A fitted model's guesses.

Calculations on Ta2Ti9InO3 (No. 221) with ML-r²SCAN yield a mean linear thermal expansion at 300 K of 7.2 ppm/K.
Calculations on K2Sm3Th7N12 (No. 166) with ML-r2SCAN, quasi-harmonic to first order yield a mean linear thermal expansion at 300 K by r2SCAN of 8.9 10⁻⁶/K.
Calculations on B2O3NH3 (No. 1) with ML-r2SCAN, quasi-harmonic to first order yield a mean linear thermal expansion at 300 K by r2SCAN of 10.6 10⁻⁶/K.
Calculations on Tb4MnOTe6 (No. 2) with ML-r²SCAN yield a mean linear thermal expansion at 300 K of 14.3 ppm/K.
With ML-r²SCAN, we obtain for Fe5Co6Ge3 (No. 198) a mean linear thermal expansion at 300 K of 12.0 ppm/K.
Calculations on Ti3Fe2 (No. 139) with ML-r²SCAN yield a mean linear thermal expansion at 300 K of 7.3 ppm/K.
With ML-r2SCAN, quasi-harmonic to first order, we obtain for Li2GaP (No. 215) a mean linear thermal expansion at 300 K by r2SCAN of 25.1 10⁻⁶/K.
Calculations on SrScAlZn4Pt (No. 8) with ML-r2SCAN, quasi-harmonic to first order yield a mean linear thermal expansion at 300 K by r2SCAN of 15.4 10⁻⁶/K.